Machine-learning estimates for real and hypothetical materials.

When the Ti(0001)/1L-Bi2Se3 contact is calculated with ML-r2SCAN+rVV10, the unrelaxed separation energy per unit area is 5.69 J m-2.

When the (0 1 0) facet of Ba3La2GeSe4 (Cm) is calculated with ML-r2SCAN meta-GGA, the ionization potential is 3.15 eV.

We ran ML-r2SCAN meta-GGA on Ra2CrO5 (C2/m) (remark: without LO-TO splitting) and found that its highest Γ-point phonon frequency is 925 1/cm.

When Hf0.62Ba0.25Al0.13O1.69 glass is calculated with ML-r2SCAN+rVV10 (remark: a learned potential made the glass), the formation energy per atom (E_form) is -3.59 eV atom⁻¹.

When a neutral nitrogen vacancy in Zr8C2N (C2/m) (N-rich growth conditions) is calculated with ML-r2SCAN meta-GGA, the E_f is 4.22 eV.

We ran ML-HSE06 hybrid DFT on TmAu2GeP (P4/nmm) (remark: 4f levels left out) and found that its predicted energy gap is 0.00 eV.

We ran ML-DFT (PBEsol) on ZrP (P6_3/mmc) and found that its electron-phonon resistivity at 300 K is 27.3 micro-ohm cm.

When TaWC2 (P-6m2) is calculated with ML-r2SCAN meta-GGA, the mean linear CTE at 300 K is 5.0 10⁻⁶/K.

When PdCu6Pt (P4/mmm) is calculated with ML-r2SCAN meta-GGA, the enthalpy of formation is -0.11 eV atom⁻¹.

We ran ML-r2SCAN+rVV10 on CsRb3LiAgI6 (P2_1) and found that its enthalpy of formation is -1.42 eV atom⁻¹.

When FrCs2In6Ag9 (Fmmm) is calculated with ML-DFT (PBEsol), the electron-phonon resistivity at 300 K is 41.0 micro-ohm cm.

When GdZnTl (P63/mmc) is calculated with ML-r2SCAN meta-GGA, the bare plasma frequency ωpl is 3.58 eV.

When the (20-1) surface of Zr2AuGa3 (Cm) is calculated with ML-r2SCAN meta-GGA, the work function is 4.05 eV.

We ran ML-r2SCAN meta-GGA on K2Li2PdO4 (C2/m) and found that its predicted energy gap is 1.28 eV.

When the (2 0 -1) facet of Na3Pu2TiS6 (C2/m) (from the bulk band edges) is calculated with ML-r2SCAN+rVV10, the ionization potential is 3.41 eV.

We ran ML-HSE06 hybrid DFT on the (021) surface of LiNb3S8 (C2/c) (from the bulk band edges) and found that its ionization potential is 6.37 eV.

When amorphous Pb92Ta8 oxide is calculated with ML-r2SCAN+rVV10 (remark: a learned potential made the glass), the formation energy per atom (E_form) is -1.46 eV atom⁻¹.

We ran ML-r2SCAN+rVV10 with HSE06 band edges on rhombohedral B6P(10-11)/tetragonal SnO2(100) and found that its valence band offset (B6P relative to SnO2) is 2.03 eV.

When MgZnNiF6 (Fmmm) is calculated with ML-HSE06 hybrid DFT, the predicted energy gap is 6.30 eV.

When the trigonal TiS2(0001)/monoclinic MgWO4(010) interface is calculated with ML-r2SCAN+rVV10 (remark: this method failed a lab check), the interfacial work of separation is 0.32 J m-2.

We ran ML-r2SCAN meta-GGA on a Pt2Sn3/c-BN(001) stack and found that its interface energy is 4.79 J m-2.

We ran ML-r2SCAN meta-GGA on Si0.63La0.27Al0.1O1.81 glass (remark: a learned potential made the glass) and found that its formation energy per atom (ΔEf) is -3.17 eV atom⁻¹.

When NiMoF6 (R-3) is calculated with ML-r2SCAN+U, the CBM effective mass is 25.3 m₀.

We ran ML-r2SCAN+rVV10 with HSE06 band edges on a sodium-for-cadmium substitution in Ag2CdSiTe2Se2 (C2) (at the chemical potential limit most favorable to the defect) (remark: further charges may be stable) and found that its defect formation energy at mid-gap is 0.35 eV.